Values estimated by a neural network

compound, space group, case, theory, remark, result
"SiGe (Ge content 21.875%)/InAlP (In content 6.25%) interface, (001) orientation, at the in-plane lattice constant of Si0.75Ge0.25", -, -, ML-HSE06+SOC, this method failed a lab check, VBO (Si0.78125Ge0.21875 relative to In0.0625Al0.9375P) 0.82 eV
"β-AlGaO3/β-(In0.125Ga0.875)2O3 interface, (−201) orientation, at the in-plane lattice constant of β-In0.25Ga1.75O3", -, -, an ML model of a dielectric-dependent hybrid+SOC, this method failed a lab check, CBO (β-In0.25Ga1.75O3 relative to β-AlGaO3) -0.80 eV
SrFeBP2O8(OH)2, C2/c, -, ML-r2SCAN+U and HSE06, -, ε(0) 8.8
Sr3V2O8(0001) with a BaCu4S3(010) overlayer, -, -, ML-r2SCAN+rVV10 with HSE06 band edges, -, VBO (BaCu4S3 relative to Sr3V2O8) 3.27 eV
tetragonal In2Be4RbKTe8, "P4, no. 75", -, ML-r²SCAN, -, r2SCAN-BTE orientationally averaged lattice thermal conductivity at 300 K in the isotopically pure limit 0.89 W/m·K
triclinic Ta7Se6(110) surface, "P-1, no. 2", -, an ML model of the study of adsorption in HSE06 (starting from r2SCAN's structures), -, N adsorption energy (HSE06) -0.90 eV
LaZn(111)/BeO(0001)A, -, -, ML-r2SCAN+rVV10, this method failed a lab check, interfacial work of separation 1.88 J/m²
P42/mnm GeO2(110) on R-3c AlF3(11-20), -, -, ML-r2SCAN+rVV10, this method failed a lab check, interfacial work of separation 1.24 J/m²
orthorhombic Zn4Be6Ca5Te15, "Imm2, no. 44", -, ML-r2SCAN+rVV10, -, rigidity modulus 20.9 GPa
monoclinic Fe3CrDy12O24(010) surface, "P21, no. 4", -, ML-r²SCAN, 4f levels left out, ionization potential 4.34 eV
orthorhombic Hg2AgSbS4, "Pmn21, no. 31", -, ML-r²SCAN, -, incompressibility 39.5 GPa
monoclinic Ta4BO16P3(010) surface, "Cm, no. 8", -, ML-r2SCAN+rVV10, -, surface formation energy 1.20 J/m²
tetragonal MgCuCa2, "P4/mmm, no. 123", -, ML-r²SCAN, -, incompressibility 30.9 GPa
amorphous W46Ni28La17P9 alloy, -, -, ML-r²SCAN, a learned potential made the glass, density 12.13 g/cc
"a-SiO2/(Ge,Ba)O_x/a-HfO2 (Ge:Ba = 75:25 in the interlayer)", -, -, ML-r²SCAN, a learned potential made the glass; this method failed a lab check; the HfO2 is largely crystalline, ΔV_th -0.517 V
trigonal Ge6CN(11-23) surface, "P-31c, no. 163", -, ML-r²SCAN, -, surface formation energy 0.86 J/m²
orthorhombic ThCl2In3, "Fmm2, no. 42", -, ML-r²SCAN, -, incompressibility 33.1 GPa
a-Al2O3-MgO-SiO2-B2O3 (molar ratio 55.6:27:14.3:3.2), -, -, ML-r2SCAN with HSE06's shift, a learned potential made the glass; this method failed a lab check, predicted Tauc-plot optical bandgap 5.50 eV
YAg3Se3, R-3, -, ML-r2SCAN+rVV10, -, effective mass of electrons 0.181 mₑ
Zr3In on AlSb(001), -, -, ML-r2SCAN with HSE06 band edges, this method failed a lab check, n-type Schottky barrier height 0.87 eV
LaAsO3, P21/c, P on O's site, "an ML model of the study of a defect (r2SCAN, against HSE06's band edges, with one trapped carrier's self-interaction removed)", further charges may be stable, "formation energy of the defect with the Fermi level at mid-gap, under growth conditions that favour it 4.88 eV"
monoclinic SnSc4Te4(001) surface, "C2/m, no. 12", -, ML-r2SCAN+rVV10, -, electron work function 4.83 eV
Cr(110) on NbN(001) (rock salt structure), -, -, ML-r2SCAN+rVV10, this method failed a lab check, interfacial work of separation 2.86 J/m²
triclinic Ag2CdZnRb2Te4, "P-1, no. 2", -, ML-r2SCAN+rVV10, -, rigidity modulus 10.0 GPa
Sr3CaMn4O8, Pm, -, ML-HSE, -, high-frequency dielectric constant 3.91
Pd(001)/Al-ended γ-LiAlO2-type LiAlO2(101), -, -, ML-r2SCAN+rVV10 with HSE06 band edges, -, n-type Schottky barrier height 3.73 eV
1L-HfSe2/NbSe2, -, -, ML-r2SCAN+rVV10 with HSE06 band edges, this method failed a lab check, n-type Schottky barrier height 0.88 eV
"InAlAs (In content 68.75%)/InAsP (P content 75%) interface, (001) orientation, at the in-plane lattice constant of GaSb", -, -, ML-HSE06+SOC, this method failed a lab check, CBO (InAs0.25P0.75 relative to In0.6875Al0.3125As) -0.04 eV
Im-3m Nb(110) on C2/m Ga2O3(100), -, -, ML-r2SCAN+rVV10 with HSE06 band edges, this method failed a lab check, n-type Schottky barrier height 0.06 eV
trigonal CdMg4Te5, "P3m1, no. 156", -, ML-r2SCAN+rVV10, -, predicted band gap 2.15 eV
"ScNiSb(110) with a RbBr(110) overlayer, lattice match 2", -, -, ML-r2SCAN+rVV10 with HSE06 band edges, -, VBO (RbBr relative to ScNiSb) -4.75 eV
"InGaAs (In content 62.5%)/Al0.8125Ga0.1875As0.625P0.375 interface, (001) orientation, at the in-plane lattice constant of GaAs", -, -, ML-HSE06+SOC, this method failed a lab check, CBO (Al0.8125Ga0.1875As0.625P0.375 relative to In0.625Ga0.375As) 0.52 eV